A fitted model's guesses for known or invented materials (not calculations)

With ML-r²SCAN+rVV10, we obtain for Sc2Mn12Te6Rh3Br6 [R3] a crystal density of 5.50 g/cm3.
Calculations on Fe3ZrY5Se3 [Cm] with ML-DFT-r2SCAN yield a crystal density of 5.78 g/cm3.
Calculations on AuRh7 [Pmm2] with ML-DFT-r2SCAN yield a crystal density of 13.4 g/cm3.
Calculations on Mo6IrZn2 [P-31m] with ML-DFT-r2SCAN yield a crystal density of 11.1 g/cm3.